Surrogate-model predictions

crystal  space group  case  method  result
3C-SiC  F4̄3m, #216  Cl-Be pair (Clᵢ–Be_C)  estimated HSE06 hybrid DFT  E_bind for neutral defects (positive if bound) 3.7 eV
HfO₂  Pca2₁, #29  Yᵢ migration, polar orthorhombic, 3+ charge state  ML-r2SCAN meta-GGA  migration barrier 2.51 eV